Surrogate-model predictions

Calculations on Os(0001) deposited on SiO2(111) (α-cristobalite type) with estimated r2SCAN+rVV10 (remark: this method failed a lab check: a work of adhesion's change between two substrates) yield a W_sep of 0.94 J/m2.